At the ML-DD-r²SCANH level, SrCuMg30O32 in I41/a shows a DD-r²SCANH direct–fundamental gap difference Eg,dir − Eg of 0.102 eV.

According to ML-r²SCAN, intermetallic Ti₃FeMg₂ in P4/mmm has an absorptive part of the interband relative permittivity at 1 eV of 35.4.

According to ML-HSE06 + SOC, the In₀.₀₆₂₅Al₀.₉₃₇₅As₀.₆₈₇₅P₀.₃₁₂₅/In₀.₁₈₇₅Ga₀.₈₁₂₅As₀.₅Sb₀.₅ interface, pseudomorphic on GaAs(001) has a predicted Eg(In₀.₀₆₂₅Al₀.₉₃₇₅As₀.₆₈₇₅P₀.₃₁₂₅) of 1.96 eV.

At the ML-r²SCAN+rVV10 level, Pu4ScTe5Se in P2/m shows a minimum unscreened plasma frequency of 0.54 eV.

According to ML-r²SCAN+U and HSE06, BaAcMgTaO6 in Pc has a maximum longitudinal piezoelectric strain constant of 1.7 pC/N.

At the ML-r²SCAN + SOC level, KBa₃NbO₆ (potassium barium niobium oxide) in R3̄c shows a spin-splitting coefficient α for conduction electrons of 0.0000 eV Å.

At the ML-r²SCAN level, Y₂PtGe₂ (yttrium platinum germanide) in C2/m shows a reflectance (λ = 550 nm) of 44.8 %.

According to ML-r²SCAN+U, Co1 Mg2 Ni1 O12 Si4 in C2 has a vibrational contribution to the free energy at 600 K of 6 meV per atom.

According to ML-r²SCAN, B8 La8 S21 Te3 in Pna2₁ has a mh* (DOS) of 3.00 m_e.

According to ML-r²SCAN, intermetallic Ag₂Y₅Al in Pbam has an optical absorption per unit volume of a small spherical particle in water between 400 and 700 nm of 26.0 μm²/μm³.

According to ML-HSE06, NpO2(MnO3) in Imm2 has a predicted direct gap Eg^dir of 2.61 eV.

At the ML-r²SCAN+U level, O6 Sb1 Sc1 Sn1 in Cc shows a heat capacity per unit mass at constant volume and 298 K of 0.433 kJ/(kg K).